Surrogate-model predictions

estimated r2SCAN+rVV10 gives a CaF2 (110) [Fm-3m]/SrIn2O4 (001) [Pnma] stack a work of separation of 1.13 J/m2.

estimated r2SCAN+rVV10 predicts that a Ta2N (0001) [P-31m]/Re (0001) [P63/mmc] stack has a work of separation of 6.04 J/m2.

estimated r2SCAN+rVV10 gives Cmcm LaRh(111) on Fm-3m ThP(100) a work of separation of 1.77 J/m2.

estimated r2SCAN+rVV10 predicts that a Ta2N (10-10) [P-31m]/Nb5Si3 (100) [I4/mcm] stack has a work of separation of 4.58 J/m2.